compound & symmetry & case & method & remark & result \\
\hline
erbium gallium garnet (Er3Ga5O12) & - & single Ga ↔ Er site swap, charge: 0 & ML-DFT-r2SCAN & - & site-exchange energy for two neighboring atoms 2.71 eV \\
YbSiTe2 & I-42d, no. 122 & ytterbium monovacancy & ML-DFT-HSE06 & further charges may be stable & charge-state transition level (0/-) referenced to the VBM 0.30 eV \\
LaAsSe3 & Pna21, no. 33 & - & ML-DFT-HSE06 & - & electronic dielectric constant 10.0 \\
Ge2SbP & P-3m1 & - & ML-r²SCAN+D4 & - & formation enthalpy 0.04 eV/atom \\
LiInGe2O6 & C2/c, no. 15 & - & ML-DFT-HSE06 & without LO-TO splitting & maximum zone-center phonon frequency (no LO-TO splitting) 896 cm⁻¹ \\
Li2Ga6CuRh3 & P1, no. 1 & - & ML-PBEsol+SOC & - & room-temperature resistivity 29.1 μΩ cm \\
La16InWO25 & I4/m, no. 87 & - & ML-DFT-HSE06 & - & predicted band gap 1.17 eV \\
Fd-3m NdPt2(111) on I4/m Ba2CaWO6(101) & - & - & ML-r²SCAN+rVV10 with HSE06 band edges & this method failed a lab check; 4f levels left out & Φ_Bn 0.30 eV \\
Sc2MoO6 & Cmce, no. 64 & - & ML-DFT-r2SCAN & - & high-frequency dielectric constant ε_∞ (r2SCAN) 5.34 \\
Pnma SrSnO3(010) on P42/nmc HfO2(001) & - & - & ML-r²SCAN+rVV10 & this method failed a lab check & work of interfacial separation 1.72 J m⁻² \\
scandium diboride contact to Ga2AsP(001) & - & - & ML-DFT-r2SCAN & - & interfacial energy γ 0.75 J m⁻² \\
silica(100) [P41212]/thorium oxysulfide (001) junction & - & - & ML-r²SCAN+rVV10 & this method failed a lab check & work of interfacial separation 1.87 J m⁻² \\
non-crystalline As–Sb–Se–S (15 at.% As, 22 at.% Sb, 51 at.% Se and 12 at.% S) & - & - & ML-r²SCAN+rVV10 & a learned potential made the glass & modulus of elasticity in tension 17.6 GPa \\
Na4YAgSb2Te4S4 & P-1, no. 2 & neutral antimony monovacancy, μ_Sb at the Sb-rich limit & ML-r²SCAN+rVV10 & - & defect formation energy 1.71 eV \\
NiBi2 & Fm-3m, no. 225 & single Ni ↔ Bi site swap, charge: 0 & ML-DFT-r2SCAN & - & site-exchange energy for two neighboring atoms 3.12 eV \\
CuAu(101)–lanthanum hexaboride (111) interface & - & - & ML-r²SCAN+rVV10 & this method failed a lab check & work of separation (WoS) 1.77 J m⁻² \\
non-crystalline Ge–Sb–S (11 at.% Ge, 14 at.% Sb and 75 at.% S) & - & - & ML-DFT-r2SCAN & a learned potential made the glass & static relative permittivity ε_r 9.1 \\
SrNi2Mo2N4 & P-421m, no. 113 & - & ML-DFT-r2SCAN & - & compression modulus 174 GPa \\
La6CuIn & P4/mmm, no. 123 & - & ML-DFT-r2SCAN & - & compression modulus 35.5 GPa \\
SrMg2As2(0001)/hexagonal gallium nitride (10-10) junction & - & - & ML-r²SCAN+rVV10 & this method failed a lab check & work of interfacial separation 1.49 J m⁻² \\
Cs3VSe4 & I-43m & - & ML-DFT-HSE06 & - & predicted band gap 2.29 eV \\
Ta2Ni3Au2 & C2/m, no. 12 & - & ML-DFT-r2SCAN & - & shear modulus 70 GPa \\
GeC6P2H18Cl4 & P21/c, no. 14 & (11-2) surface & ML-r²SCAN+rVV10 & - & surface energy σ 0.14 J m⁻² \\
P-doped Ru at 550 K & - & - & ML-DFT-r2SCAN & - & free energy change per solute atom on segregation from the bulk to grain boundaries -1.42 eV \\